Surrogate-model predictions (not first-principles results)

According to ML-r²SCAN, ZrBi3AsPt3Se4 (R-3) has a ⟨ε_2^inter⟩ (800–2500 nm) of 22.7.
At the ML-r²SCAN level, ScGaSi (F-43m) shows a ⟨ε_2^inter⟩ (800–2500 nm) of 53.8.